Within an ML model of a dielectric-dependent hybrid + SOC, YGaO3/KNbO3 on AgNbO3(001) (remark: this method failed a lab check) is found to have an Ec(KNbO3) - Ec(YGaO3) of -2.8 eV.
O48 Sc7 Tc1 W12 [P1, triclinic] was studied in ML-r2SCAN (remark: without LO-TO splitting), where its ω_max(Γ) equals 1036 cm^-1.
Within ML-r2SCAN, Cd12 In1 Na1 [P-6, hexagonal] is found to have a plasma energy of 5.9 eV.
pyrochlore Ca2Nb2O7(110)/cubic Y2O3(110) was studied in ML-r²SCAN+rVV10 with HSE06 band edges, where its Ev(Ca2Nb2O7) - Ev(Y2O3) equals 1.0 eV.
amorphous Ti53Sb47 oxide was studied in ML-r2SCAN (remark: a learned potential made the glass), where its formation energy equals -2.3 eV atom⁻¹.
Within ML-r2SCAN, BaOsVO6 [P312] is found to have a predicted electronic band gap of 0.8 eV.
TiMg4Co [Pmma] was studied in ML-r2SCAN, where its plasma energy equals 2.8 eV.
Pd3Ru on amorphous Al2O3 was studied in ML-r2SCAN (remark: a learned potential made the glass), where its work of adhesion Wad for rigid separation equals 1.1 J/m2.